Estimated by a model fitted to DFT

LaCd (100) on top of SrBi$_{2}$Ta$_{2}$O$_{9}$ (100)
functional: estimated r2SCAN+rVV10
remark: this method failed a lab check: work of separation
W$_{sep}$: 3.6 J/m2

P21/m ZrTe3(10-1) on P-6m2 TaN(10-10)
functional: estimated r2SCAN+rVV10
W$_{sep}$: 0.5 J/m2

hexagonal Co (0001) on top of ZrN (100)
functional: estimated r2SCAN+rVV10
W$_{sep}$: 2.8 J/m2

Ni$_{2}$Si (001) on top of RbBr (100)
functional: estimated r2SCAN+rVV10
remark: this method failed a lab check: work of separation
W$_{sep}$: 0.6 J/m2

Bi$_{2}$Ir$_{2}$O$_{7}$ (111) on top of TiAl (101)
functional: estimated r2SCAN+rVV10
W$_{sep}$: 4.2 J/m2

Fe$_{3}$C (110) on top of Re (10$\bar{1}$0)
functional: estimated r2SCAN+rVV10
W$_{sep}$: 5.3 J/m2

P63mc InN(10-10) on Pnma CaH2(001)
functional: estimated r2SCAN+rVV10
W$_{sep}$: 1.8 J/m2

Cmcm ZrSi2(021) on Pm-3m ScAl3(110)
functional: estimated r2SCAN+rVV10
W$_{sep}$: 2.5 J/m2

NdS (100) on top of ScSb (100)
functional: estimated r2SCAN+rVV10
W$_{sep}$: 1.4 J/m2

TiAl$_{3}$ (001) on top of TiO (20$\bar{1}$)
functional: estimated r2SCAN+rVV10
W$_{sep}$: 2.6 J/m2

Cmcm NaAlF4(010) on Fm-3m Mg2Ge(110)
functional: estimated r2SCAN+rVV10
W$_{sep}$: 0.3 J/m2

HfC (100) on top of cubic SrZrO$_{3}$ (100)
functional: estimated r2SCAN+rVV10
remark: this method failed a lab check: work of separation
W$_{sep}$: 1.5 J/m2